Machine-learning estimates, not calculations

Within surrogate HSE06, a defect pair of F at an interstitial site and Sc replacing Hf (F_i–Sc_Hf) in hafnium oxide (HfO2) (space group Pca2_1) is found to have a pair binding energy (Sc_Hf[0] + F_i[+] → (Sc_Hf–F_i)[+], positive means attraction) of 0.88 eV. Within surrogate HSE06, a defect pair of Li at an interstitial site and Fe at an interstitial site (Li_i–Fe_i) in diamond cubic silicon (space group Fd-3m) is found to have a pair binding energy (EF = Ev + Eg/2, positive means attraction) of 0.01 eV. Within ML-HSE06, a defect pair of Sn replacing Al and Br replacing O (Sn_Al–Br_O) in corundum (alumina) is found to have a pair binding energy (neutral pair from neutral constituents, positive means attraction) of 3.22 eV. A defect pair of K at an interstitial site and a Ga substitutional (K_i–Ga_Ge) in germanium-I was studied in ML-predicted HSE06, where its pair binding energy (n-type limit, EF = Ec, positive means attraction) equals 0.42 eV.